Cs6GaHSeI8 (P-1, no. 2) / ML-r2SCAN+rVV10 / hole effective mass along the c axis 8.4 m₀
Mg4Al4P3NO4 (P21, no. 4) / ML-r2SCAN / hole effective mass along the c axis 3.9 m₀
RaSrCu4V4O16 (I-42d, no. 122) / ML-r2SCAN / hole effective mass along the c axis 14.0 m₀
Ba2CoSb2 (P21/c, no. 14) / ML-r2SCAN+rVV10 / hole effective mass along the c axis 1.63 m₀
C5H5Cl2N3 (Iba2, no. 45) / ML-r2SCAN+rVV10 / hole effective mass along the c axis 3.2 m₀
SrLaAgTe2Se (Cmcm) / ML-r2SCAN+rVV10 / hole effective mass along the c axis 1.15 m₀
CaIrCl6 (Cm, no. 8) / ML-r2SCAN+U+rVV10 / hole effective mass along the c axis 4.3 m₀
In2GaAs3 (Cmc21, no. 36) / ML-r2SCAN+rVV10 / hole effective mass along the c axis 0.60 m₀